Estimates, from a fitted model

Columns: ML-estimated cell parameter a [Angstrom]; ML-estimated volume per atom V₀ [Å³ per atom]
Bi2FeNi (space group P63/mmc): 4.578, 19.69
Ce0.45Y0.55Cu2 (space group P6/mmm): 4.880, 18.47
Co2HgS4 (space group Fd-3m): 9.90, 17.17
RbB9H5CBr5 (space group P4/nmm): 10.77, 17.12
Ca0.79Fe0.21O (space group P6_3mc): 6.62, 13.45
Y4Ga6CuGe6 (space group Im-3m): 6.37, 19.08
Sr0.94La0.06FeO3 (space group Pm-3m): 3.922, 11.66
La0.43Ba1.57NiO4 (space group I4/mmm): 5.439, 14.77
LiSi3 (space group P6_3/mmc): 6.87, 17.85
Fe0.25Mn0.25Zn0.2375Cd0.0125Sm0.17PSe3 (space group R-3): 9.00, 24.3
Mg8Rh4Si (space group Fd-3m): 10.21, 17.33
IrLiMnO4 (space group Fd-3m): 8.16, 10.48
GdMg12 (space group I4/mmm): 10.80, 24.0
Ba4Mn2S4Br5 (space group I4/m): 7.90, 29.4
ZnSi3Ru10 (space group P-3m1): 5.920, 13.43
Nb1.6Ta0.4SbC (space group P6_3/mmc): 3.336, 15.64
Pd0.33Ir0.67 (space group Fm-3m): 3.608, 14.26
Y3Ni0.5SiS6.86N0.14 (space group P6_3): 10.10, 20.1
Sr3Cu2(BrO2)2 (space group I4/mmm): 3.983, 17.26
Cu0.4Zn0.6Cr2Te4 (space group Fd-3m): 11.59, 25.5
Eu3Sb2O4F4 (space group I4/mmm): 5.021, 16.08
K3AgP2 (space group Fd-3m): 7.63, 30.4
Al4Sn3O12 (space group R-3): 8.16, 10.18
Cu3RhSeS3 (space group R3m): 6.83, 17.51